Estimates for ideal, clean interfaces

SrSn (001)/ZrSi$_{2}$ (010) interface
functional: ML-r2SCAN+rVV10
work of separation: 1.6 J/m²